Surrogate-model predictions

Cmcm ZrSi2(001) on Fm-3m ThP(100) / ML-r2SCAN+rVV10 / work of interfacial separation: 1.54 J m⁻²
Fm-3m TaN(100) on R-3m RbLaS2(0001) / ML-r2SCAN+rVV10 (remark: this method failed a lab check: work of separation) / work of interfacial separation: 0.25 J m⁻²
sodium chloride (100) (Fm-3m)/silver copper sulfide (010) (Cmcm) interface / ML-r2SCAN+rVV10 / work of interfacial separation: 0.25 J m⁻²
BaNb7O9 (001) (P4/mmm)/iron monosilicide (110) (P2_13) interface / ML-r2SCAN+rVV10 (remark: this method failed a lab check: work of separation) / work of interfacial separation: 1.6 J m⁻²
LiZn (111) (Fd-3m)/Cu2SnTe3 (121) (Imm2) interface / ML-r2SCAN+rVV10 / work of interfacial separation: 1.41 J m⁻²
ditungsten carbide (010) (Pbcn)/copper aluminum diselenide (101) (I-42d) interface / ML-r2SCAN+rVV10 (remark: this method failed a lab check: work of separation) / work of interfacial separation: 2.57 J m⁻²
gallium telluride (20-1) (C2/m)/potassium fluoride (100) (Fm-3m) interface / ML-r2SCAN+rVV10 / work of interfacial separation: 0.17 J m⁻²
Rb2Se3 (010) (Cmc2_1)/zinc monoantimonide (100) (Pbca) interface / ML-r2SCAN+rVV10 / work of interfacial separation: 0.31 J m⁻²
cobalt (100) (Fm-3m)/niobium diselenide (0001) (P6_3/mmc) interface / ML-r2SCAN+rVV10 / work of interfacial separation: 1.76 J m⁻²
yttrium sesquicarbide (100) (I-43d)/TbZn (100) (Pm-3m) interface / ML-r2SCAN+rVV10 / work of interfacial separation: 2.83 J m⁻²
R-3m LiPb(10-11) on I41md TaP(001) / ML-r2SCAN+rVV10 / work of interfacial separation: 2.58 J m⁻²
HoTl (111) (Pm-3m)/YIr2 (111) (Fd-3m) interface / ML-r2SCAN+rVV10 / work of interfacial separation: 3.85 J m⁻²
niobium diselenide (0001) (P6_3/mmc)/neodymium monosulfide (100) (Fm-3m) interface / ML-r2SCAN+rVV10 / work of interfacial separation: 1.28 J m⁻²
P42/mnm IrO2(110) on Pm-3n V3Sn(100) / ML-r2SCAN+rVV10 / work of interfacial separation: 4.35 J m⁻²
platinum ditelluride (0001) (P-3m1)/LaMg2 (111) (Fd-3m) interface / ML-r2SCAN+rVV10 / work of interfacial separation: 1.63 J m⁻²
zirconium (0001) (P6_3/mmc)/AgYTe2 (101) (P-42_1m) interface / ML-r2SCAN+rVV10 (remark: this method failed a lab check: work of separation) / work of interfacial separation: 1.94 J m⁻²
PaAs (100) (Fm-3m)/KErS2 (0001) (R-3m) interface / ML-r2SCAN+rVV10 (remark: this method failed a lab check: work of separation) / work of interfacial separation: 0.26 J m⁻²
Pm-3m Fe4N(100) on P4/mmm FePt(100) / ML-r2SCAN+rVV10 / work of interfacial separation: 5.35 J m⁻²
Os(0001) on C(110) (diamond structure) / ML-r2SCAN+rVV10 (remark: this method failed its lab check) / work of separation (WoS): 4.95 J m⁻²
ditantalum nitride (11-2-1) (P-31m)/NdPt2 (111) (Fd-3m) interface / ML-r2SCAN+rVV10 / work of interfacial separation: 3.39 J m⁻²
ruthenium diboride (210) covered by titanium (0001) / ML-r2SCAN+rVV10 (remark: this method has passed no lab check, and failed one on pairs that react) / work of separation (WoS): 5.15 J m⁻²
Pm-3m VIr3(111) on Fd-3m LaRh2(111) / ML-r2SCAN+rVV10 / work of interfacial separation: 3.66 J m⁻²
cobalt monosilicide (110) (P2_13)/FeNi3 (110) (Pm-3m) interface / ML-r2SCAN+rVV10 / work of interfacial separation: 4.67 J m⁻²
P3221 SiO2(10-10) on I4/mmm Ba2ZnN2(110) / ML-r2SCAN+rVV10 / work of interfacial separation: 3.28 J m⁻²